compound; symmetry; method; ε″(633 nm)
CaNb₂Ga₄; I4/mmm, no. 139; ML-DFT-r2SCAN; 15
Sc₅GeIr₃Pd₃; Cm, no. 8; ML-DFT-r2SCAN; 17
Th9Zr2Ni3AsPt12; P63/mmc; ML-DFT-r2SCAN; 21
LaMg₂Sc₂Al₂Pd; P4/mmm, no. 123; ML-DFT-r2SCAN; 20
Ba6RuIr2; P-62m; ML-DFT-r2SCAN; 16
LaGa₅; P6/mmm, no. 191; ML-DFT-r2SCAN; 28
MgHf₄Ru₅; P4/mmm, no. 123; ML-DFT-r2SCAN; 19
CaLa₃Ge₄; P4/mmm, no. 123; ML-DFT-r2SCAN; 17
Ni₃Cu; R-3m, no. 166; ML-DFT-r2SCAN; 18
TaPd₂Pt; I-4m2, no. 119; ML-DFT-r2SCAN; 23
NbV₅Rh₂; P-4m2, no. 115; ML-DFT-r2SCAN; 39
Ta₂Au₈Ga; Immm, no. 71; ML-DFT-r2SCAN; 23
YSiBi; I4/mmm, no. 139; ML-DFT-r2SCAN; 18
Ti12VZn10Co; P42/mmc; ML-DFT-r2SCAN; 23
Nb₄MoSb₄; I4/m, no. 87; ML-DFT-r2SCAN; 21
Ca₁₀Al₂₀Cu₃Ir₁₅Au₂; P-3m1, no. 164; ML-DFT-r2SCAN; 17